Estimated by a model fitted to DFT

compound, theory, remark, result
Zr3AlN (001)/CdF2 (111) interface, estimated r²SCAN+rVV10, this method failed a lab check: work of separation, work per unit area to separate the interface into two free surfaces 2.21 J/m2
ZrH2 (101)/Fe (100) interface, estimated r²SCAN+rVV10, -, work per unit area to separate the interface into two free surfaces 3.46 J/m2
Cmc21 Ag5SbS4(110) on R-3m Bi2Se3(0001), estimated r²SCAN+rVV10, -, work per unit area to separate the interface into two free surfaces 0.26 J/m2
Cmcm ZrSi2(021) on Fm-3m Co2MnSn(111), estimated r²SCAN+rVV10, -, work per unit area to separate the interface into two free surfaces 4.13 J/m2
P63/mmc Tc(10-11) on Pnma PbBr2(001), estimated r²SCAN+rVV10, this method failed a lab check: work of separation, work per unit area to separate the interface into two free surfaces 1.07 J/m2
CuGaS2 (110)/SiC (110) (F-43m) interface, estimated r²SCAN+rVV10, -, work per unit area to separate the interface into two free surfaces 1.79 J/m2
CoAl (110)/N-terminated Ti3AlN (001), estimated r²SCAN+rVV10, "this method has passed no lab check, and failed one on pairs that react", reversible work per unit area to separate the interface into two free surfaces 3.16 J/m2
Sr (001)/TaSi2 (10−11), estimated r²SCAN+rVV10, "this method has passed no lab check, and failed one on pairs that react", reversible work per unit area to separate the interface into two free surfaces 1.89 J/m2